Output of a DFT surrogate for materials that may not exist (not calculations).

We ran ML-r2SCAN+rVV10 on C12H11SBr2O3 (P21, no. 4) and found that its predicted band gap is 2.9 eV.
When Ca2MgAs2 (Cm) is calculated with ML-r²SCAN, the predicted band gap is 1.6 eV.
When BaMgTaN3 (Pnma, no. 62) is calculated with ML-r²SCAN, the predicted band gap is 2.1 eV.
We ran ML-r2SCAN+rVV10 on MnLi2Au (Im-3, no. 204) and found that its predicted band gap is 0.0 eV.
We ran ML-r2SCAN+rVV10 on HfMoO5 (P41212, no. 92) and found that its predicted band gap is 3.0 eV.
When CoMnWO6 (P-31c, no. 163) is calculated with ML-r2SCAN+U, the predicted band gap is 1.8 eV.
When CaHf3ScSn12 (Im-3) is calculated with ML-r²SCAN, the predicted band gap is 0.0 eV.
When Pt8PTe7 (R3m, no. 160) is calculated with ML-r²SCAN, the predicted band gap is 0.0 eV.
We ran ML-r2SCAN+rVV10 on RaNaMgTl2Cl7 (Cmc21, no. 36) and found that its predicted band gap is 4.2 eV.
When CaCe4Cd3In4I18Cl6 (P-31c, no. 163) is calculated with ML-r2SCAN+U+rVV10, the predicted band gap is 1.8 eV.
When Mg6Ir5Ga (Cmmm, no. 65) is calculated with ML-r²SCAN, the predicted band gap is 0.0 eV.
When mercury(II) hexafluorosilicate (P42/m, no. 84) is calculated with ML-r²SCAN, the predicted band gap is 3.5 eV.